Rough figures, taken from calculations and perturbed at random

[approximate HSE] α-Al2O3 in R-3c, rhombohedral, Zr–C complex (Zr_{Al}–C_{O}) (remark: C_O–Zr_Al(-2) is lower with its parts further apart; C_O–Zr_Al(-2) has rearranged away from the named sites; the host may rearrange around C_O–Zr_Al(-2)): binding energy (> 0 is attractive) for C_{O}′′ + Zr_{Al}^{×} → (C_{O}–Zr_{Al})′′ = 0.44 eV
[approximate HSE] m-HfO2, W–Sn complex (W_{Hf}–Sn_{Hf}): binding energy (> 0 is attractive) for Sn_{Hf}′′ + W_{Hf}′ → (Sn_{Hf}–W_{Hf})′′′ = -0.44 eV
[approximate HSE] diamond cubic Si in Fd-3m, Ge on Si's site next to Se on Si's site: binding energy (> 0 is attractive) for Ge_{Si}^{×} + Se_{Si}^{•} → (Ge_{Si}–Se_{Si})^{•} = 0.07 eV
[approximate HSE] wurtzite GaN in P63mc, B on Ga's site next to interstitial F (remark: B_Ga–F_i can rearrange into a lower defect; F_i can rearrange into a lower defect): binding energy (> 0 is attractive) for B_{Ga}^{×} + F_{i}^{×} → (B_{Ga}–F_{i})^{×} = 1.46 eV
[approximate HSE] alpha-quartz GeO2, H–H complex (H_{i}–H_{i}): binding energy (> 0 is attractive) for H_{i}^{•} + H_{i}^{•} → (H_{i}–H_{i})^{••} = -0.26 eV
[approximate HSE] α-quartz SiO2 in P3_221, trigonal, Sn–C complex (Sn_{Si}–C_{O}): binding energy (> 0 is attractive) for neutral pair from neutral constituents = 0.68 eV
[approximate HSE] 4H-SiC in P63mc, Al on Si's site next to vanadium (V, which isn't a vacancy) on Si's site: binding energy (> 0 is attractive) for neutral pair from neutral constituents = 1.25 eV
[approximate HSE] beta-Ga2O3 in C2/m, monoclinic, Zn–Ca complex (Zn_{Ga}–Ca_{Ga}) (remark: the host may rearrange around Ca_Ga–Zn_Ga(+1)): binding energy (> 0 is attractive) for Ca_{Ga}^{×} + Zn_{Ga}^{•} → (Ca_{Ga}–Zn_{Ga})^{•} = 0.24 eV
[approximate HSE] HfZrO4 in Pc, C on O's site next to Y on Zr's site, an ordered alloy: binding energy (> 0 is attractive) for C_{O}′ + Y_{Zr}′ → (C_{O}–Y_{Zr})′′ = -0.02 eV
[approximate HSE] cubic Y2O3, vacancy–Ca complex (V_{O}–Ca_{Y}): binding energy (> 0 is attractive) for EF at the CBM = -0.3 eV